ML-r2SCAN predicts that LuMgZn2 (Fm-3m) has a bulk elastic modulus of 72 GPa.

ML-r2SCAN gives V₂Ta₃Al (P6₃/mmc) a bulk elastic modulus of 170 GPa.

ML-r2SCAN+rVV10 gives Ag₅AlS₄ (R3m) a bulk elastic modulus of 66 GPa.

ML-r2SCAN gives MoN2 (Pa-3) a bulk elastic modulus of 338 GPa.

ML-r2SCAN predicts that Ta₅GaRu₅ (P4/mmm) has a bulk elastic modulus of 256 GPa.

ML-r2SCAN+U+rVV10 gives Sr6Cd6PBr15N2 (Ama2) a bulk elastic modulus of 33.6 GPa.

ML-r2SCAN predicts that Ta₈Ti₁₂Ag₅Pt₁₅ (Pmm2) has a bulk elastic modulus of 202 GPa.

ML-r2SCAN predicts that Ti₅InGaC₃ (R3m) has a bulk elastic modulus of 156 GPa.

ML-r2SCAN predicts that Ca₅GeSn₂ (I4/mcm) has a bulk elastic modulus of 37.5 GPa.

ML-r2SCAN gives CrHf₁₂ (I4/mmm) a bulk elastic modulus of 106 GPa.

ML-r2SCAN predicts that MgMnNiAl (F-43m) has a bulk elastic modulus of 103 GPa.

ML-r2SCAN gives U₂Ni₃As₃ (Pnma) a bulk elastic modulus of 122 GPa.